{"formula": "rhombohedral LiBS2", "sg": "R-3m, rhombohedral", "xc": "ML-DFT (r2SCAN)", "conduction-band effective mass [m0]": 0.70}
{"formula": "tetragonal Gd3Ca2AlSi2O12", "sg": "I41/acd, tetragonal", "xc": "ML-hybrid DFT (HSE06)", "estimated bandgap energy [eV]": 5.61}
{"formula": "monoclinic Mn4La6O15", "sg": "C2/c, monoclinic", "xc": "ML-r²SCAN+U", "G-modulus [GPa]": 72}
{"formula": "glassy Si0.84K0.09Mg0.07Ox", "xc": "ML-r²SCAN with HSE06's shift", "remark": "a learned potential made the glass; this method failed a lab check", "estimated E_Tauc [eV]": 6.96}
{"formula": "orthorhombic Dy4Ni3Ir", "sg": "Pmm2, orthorhombic", "xc": "ML-DFT (r2SCAN)", "remark": "4f levels left out", "estimated bandgap energy [eV]": 0.00}
{"formula": "glassy titanium zirconium oxynitride (Ti0.6Zr0.4O1.217N0.522)", "xc": "ML-r²SCAN+rVV10", "remark": "a learned potential made the glass", "elastic modulus (E) [GPa]": 152}
{"formula": "(001)-oriented monoclinic Gd2GaHf3C3 surface", "sg": "P21/m, monoclinic", "xc": "ML-DFT (r2SCAN)", "specific surface energy [J/m^2]": 1.44}
{"formula": "cubic Pb2NdAl3O8", "sg": "Pn-3m, cubic", "xc": "ML-DFT (r2SCAN)", "r2SCAN-BTE orientationally averaged lattice thermal conductivity at 300 K in the isotopically pure limit [W/mK]": 1.53}